Within ML-HSE06 + spin-orbit coupling, InP/Al0.25Ga0.75As0.375Sb0.625, (110) orientation, at the in-plane lattice constant of InAs (remark: this method failed a lab check) is found to have an E_c(second layer) - E_c(first layer) of 0.38 eV.
Li2CaZnSb2 in No. 72 was studied in ML-hybrid DFT (HSE06), where its estimated energy band gap equals 0.58 eV.
amorphous P33Te39S28 was studied in ML-r²SCAN+rVV10 (remark: a learned potential made the glass), where its ρ equals 3.99 g cm⁻³.
YAg6Sn6 in No. 71 was studied in ML-DFT (r2SCAN), where its ω_p equals 4.49 eV.
Within ML-r²SCANh, CoNF2 in No. 71 is found to have a total (electronic + ionic) dielectric constant of 4.45.
amorphous La29Si25P25In21 oxide was studied in ML-r²SCAN+rVV10 (remark: a learned potential made the glass), where its ρ equals 4.59 g cm⁻³.
CuZn(110) on YTaO4(−111) (M′-fergusonite structure) was studied in ML-r²SCAN+rVV10 (remark: this method failed a lab check), where its interfacial work of separation equals 0.68 J/m^2.
Within ML-hybrid DFT (HSE06), Hf3Ir2CuInSb2 in Imm2 is found to have an estimated energy band gap of 1.03 eV.
Within ML-r²SCAN+rVV10 with HSE06 band edges, tetragonal BaS3(001) covered by orthorhombic CoGe2(110), coincidence cell 2 (remark: this method failed a lab check) is found to have an electron barrier height of 0.95 eV.
orthorhombic BaZnOS(001) on a cubic ZnS(110) substrate was studied in ML-r²SCAN+rVV10 with HSE06 band edges, where its E_v(film) - E_v(substrate) equals 0.67 eV.
a (101)-oriented PbCdGeS4 surface in No. 82 (from the bulk band edges) was studied in ML-DFT (r2SCAN), where its ionization potential (IP) equals 5.98 eV.
Within ML-DFT (r2SCAN), the (0001) surface of Sc4AgGa2Al in R-3m is found to have a vacuum work function of 3.45 eV.
Within ML-r²SCAN+rVV10, BaI2Cl10 in Cc is found to have a m_h of 6.2 m_0.
amorphous Ge29Si9Sb16Te46 was studied in ML-r²SCAN+rVV10 (remark: a learned potential made the glass), where its ρ equals 5.33 g cm⁻³.
Within an ML model of the study of adsorption in HSE06+D4 (starting from r²SCAN's structures), a (213)-oriented Ti3FeRu4 surface in No. 123 is found to have an E_ads(N) from HSE06+D4 of -1.81 eV.
Na2InRhS4 in No. 166 was studied in ML-DFT (r2SCAN), where its bulk modulus B equals 62 GPa.
LiEuCu2F8 in No. 97 was studied in ML-DFT (r2SCAN), where its m_h equals 23.3 m_0.
Within ML-r²SCAN+rVV10, Pm-3m RuAl(110) on R-3m Al4C3(0001) (remark: this method failed a lab check) is found to have an interfacial work of separation of 2.01 J/m^2.
Within ML-r²SCAN+rVV10 with HSE06 band edges, Al(001) deposited on orthorhombic perovskite-structured YAlO3(100) is found to have an electron barrier height of 2.65 eV.
monoclinic LaVO4(001) covered by hexagonal ScB2(10-11) was studied in ML-r²SCAN+rVV10 with HSE06 band edges (remark: this method failed a lab check), where its electron barrier height equals 0.72 eV.
Within ML-r²SCAN+rVV10, Mg2TlSi2Te5S in No. 14 is found to have a κ_L (avg., isotopically pure, 300 K, r2SCAN-BTE) of 0.47 W/mK.
a (11-20)-oriented KCuS surface in No. 194 was studied in ML-RPBE, where its DFT (RPBE) adsorption energy for C* equals 4.66 eV.
Within an ML model of a dielectric-dependent hybrid + spin-orbit coupling, β-In0.5Ga1.5O3/β-Ga2O3 on β-Al0.25In0.25Ga1.5O3(010) (remark: this method failed a lab check) is found to have an E_c(second layer) - E_c(first layer) of 0.43 eV.
The neutral S vacancy (VS) in RbSr3SiS3 in No. 50 (S-rich chemical potentials) was studied in ML-DFT (r2SCAN), where its energy of formation equals 5.08 eV.
Within ML-r²SCAN+rVV10 with HSE06 band edges, a substitutional Hf impurity at the As site (HfAs) in Sr3Si2As4 in No. 15 (in the growth limit that most favours this defect) (remark: further charges may be stable) is found to have a defect formation enthalpy with the Fermi energy at midgap of 3.48 eV.
Sc on the Ga site (ScGa) in Mg2ScGaO5 in No. 12 (in the growth limit that most favours this defect) was studied in ML-r²SCAN with HSE06 band edges (remark: further charges may be stable), where its defect formation enthalpy with the Fermi energy at midgap equals 0.47 eV.
Within ML-DFT (r2SCAN), CaTaNbCo2 in No. 119 is found to have an ω_p of 3.16 eV.
amorphous Ge11Se89 was studied in an ML model of a learned potential, where its ρ equals 4.01 g cm⁻³.
Within ML-r²SCAN+rVV10, bilayer In2Te5 (space group 15) (remark: this method failed a lab check) is found to have a work of adhesion of 0.283 J/m^2.
An O self-interstitial (O_i) in C13H8N2OTe in No. 5 was studied in ML-r²SCAN with HSE06 band edges (remark: further charges may be stable), where its (0/1-) CTL above the VBM equals 1.91 eV.
Within ML-DFT (r2SCAN), a dilute Al impurity in Pd in No. 139 is found to have an impurity solution energy relative to its pure element of -2.72 eV.
Nd6RuO12 in No. 148 was studied in ML-r²SCAN+rVV10, where its shear modulus of elasticity equals 56 GPa.